formula; space group; functional; formation energy from the elements [eV/atom]
TaSc4; I4/m; ML-r2SCAN; 0.1